Estimates, from a fitted model

compound | ML-estimated lattice parameter c [nm]
LaIn2Co3 (P63/m) is 0.4313
LiSmO2 (No. 166) is 1.319
PrPd2As2 (I4/mmm) is 0.998
La3Ni2B2O3 (No. 139) is 1.355
Sr2CoI2O2 (No. 139) is 1.754
Ir0.54Cu0.46O2 (No. 136) is 0.520
Cu0.2911Li0.0059Ag0.736In1.011Te1.956 (No. 122) is 1.365
LaCr6Sn6 (No. 191) is 0.845
CdSiSb2 (No. 122) is 1.150
NaTiSe2 (No. 164) is 1.452
Y5Si12Ir19 (No. 189) is 0.4007
PrB2Ru2C (I4/mmm) is 1.047
CsPb2I5 (No. 140) is 1.543
Ba0.86Sr0.14TiO3 (P4mm) is 0.502
Zr0.96Ti0.04 (P63/mmc) is 0.744
CoCrO3 (No. 194) is 1.156
CoH7C3BrO6 (No. 173) is 0.846
Fe2.01Mn0.03Ru0.1192Mo2.8608O8 (No. 186) is 1.021
NdGaSe2O (No. 129) is 1.048
LiMnBP2O11 (No. 169) is 1.107
SrLi2As4O12 (No. 125) is 0.951
Cs2Mg3GeAs4 (No. 139) is 1.295
TePt2C (No. 194) is 0.890
Cd3FeScO6 (No. 167) is 1.459
Zn2GeS4 (I-4) is 1.004
Ca2Cu2Ni(SO)2 (No. 139) is 1.866
AgErS2 (No. 141) is 1.041
Nd3Mg0.5Si0.9Ge0.1S7 (No. 173) is 0.579
MoGeS4 (No. 88) is 1.278
NiC12 (No. 191) is 0.563
Tm10Si8O3 (No. 191) is 0.657
AgF3O12Si3Sr7 (P31c) is 0.744